At the ML-r2SCAN+rVV10 with HSE06 band edges level, interstitial H in WS2 (P63/mmc) (remark: further charges may be stable) shows an E(+/0) - E_VBM of 1.07 eV.